Machine-learning estimates, not calculations

diamond cubic Si [Fd-3m], interstitial Cl next to interstitial Mn by surrogate HSE06 → binding energy of the pair in charge state +2 0.53 eV
wurtzite GaN, Hf at a Ga site next to a H_i interstitial by surrogate HSE06 → energy gain upon Hf_Ga(+1) + H_i(+1) → Hf_Ga–H_i(+2) -0.27 eV
crystalline InGaZnO4, with Ga and Zn ordered in rows, La-on-Zn substitution in the first coordination shell of the Re-on-Zn substitution by surrogate HSE06 → complex binding energy with E_F at the valence band's top -1.16 eV
bixbyite Y2O3, Ge_Y-Nb_Y complex by estimated HSE06 → binding energy (positive if they attract) (Ge_Y(-2) + Nb_Y(0) → Ge_Y–Nb_Y(-2)) 0.66 eV
zinc-blende GaSb, Ga occupying one Sb site paired with interstitial C at nearest-neighbour distance by surrogate HSE06 → Fermi-level-dependent binding energy at mid-gap 1.33 eV
orthorhombic Si2N2O, O vacancy as a nearest neighbour of the Be interstitial by ML-predicted HSE06 → stabilization energy of the pair in v_O(0) + Be_i(0) → v_O–Be_i(0) 1.74 eV
4H-SiC [P63mc], boron at a carbon site paired with a fluorine atom occupying a carbon site by ML-predicted HSE06 → binding energy (positive if they attract) (Fermi level at the valence band's top) 0.9 eV
β-Ga2O3, F substituting for O next to an extra, interstitial C atom by estimated HSE06 → binding energy evaluated at the host's own trapped hole's level -0.73 eV
wurtzite AlN, S at a site normally held by N paired with Sn on the Al sublattice at nearest-neighbour distance by estimated HSE06 → pair binding energy for a Fermi level at the conduction band's bottom 1 eV
c-In2O3, S_O substitutional defect paired with the Li_i defect at nearest-neighbour distance by ML-predicted HSE06 → binding energy (attraction positive) for S_O(+6) + Li_i(+1) → S_O–Li_i(+7) -1.64 eV
SiGe, ordered as zinc blende (the real alloy is random), 1NN complex of La at a site normally held by Si with the Ge vacancy by surrogate HSE06 → binding energy with pair and constituents neutral 2.73 eV
litharge-type SnO, Cl_O-I_O complex by ML-estimated HSE06 → binding energy for Cl_O(+1) + I_O(+1) → Cl_O–I_O(+2) -0.09 eV
cubic zinc sulphide, Al-on-Zn substitution next to a vanadium interstitial defect by ML-predicted HSE → binding energy of the complex (positive = bound) for neutral defects 0.93 eV
α-quartz SiO2, complex of a hafnium atom occupying a silicon site and zinc on the silicon site by ML-HSE06 → binding energy evaluated at the valence band's top 0.6 eV
beta-Si3N4, interstitial H next to interstitial Mn by surrogate HSE06 → fixed-charge binding energy (q = +1) 1.17 eV
wurtzite ZnO [P63mc], 1NN complex of interstitial F with Se on the O sublattice by ML-predicted HSE06 → binding energy (positive if they attract) (Fermi level at mid-gap) 0.16 eV